Estimates, from a fitted model

Columns: ML-estimated bulk modulus [GPa]; ML-estimated thermal conductivity [W/m·K]; ML-estimated volume per atom [Å^3]; ML-estimated melting point [K]
AsCuTe2 44.7 2.0 25.2 720
Ti4.96Si2.664Al0.282Zn0.094 (P63/mcm) 136 9 15.61 2200
OTa2 271 17 13.70 2600
LiGa2Pd0.15Pt0.85 117 43 13.99 1100
Gd5Nb3O15 138 1.9 12.96 2200
KO8S2Tm 44.9 2.2 13.43 1200
Eu3Fe6SnSe11 34.4 1.4 23.9 1300
F6MgSi 26.4 6.6 11.46 920
LaMnN3Ni2 142 5.2 12.07 1600
AlC4SiZr6 156 19 15.22 2600
Ba0.44Ca0.56Sb2O4 35.6 1.5 18.00 1100
Cu2O4Ti 110 3.5 10.76 1500
Br6IrRb2 14.5 0.62 31.5 760
In0.5282Ga0.0108Nb3Te4 74 1.5 24.8 1600
Mg2NiO6Te (C2/c) 163 4.7 10.35 1900
HCoIF 21.9 2.4 17.69 610